Machine-learning estimates, not calculations

crystal; system; method; association energy for neutral pair from neutral constituents (positive if bound) [eV]
β-Ga2O3; defect pair of a Re atom occupying a Ga lattice site and a N atom occupying an O lattice site; estimated HSE06; 1.89